Estimated by a model fitted to DFT

compound & system & theory & stabilization energy of the pair in P_C(+1) + Mn_i(0) → P_C–Mn_i(+1) [eV] \\
\hline
3C-SiC & first-neighbour pair formed by a single Mn interstitial and P occupying one C site & ML-HSE06 & 0.04 \\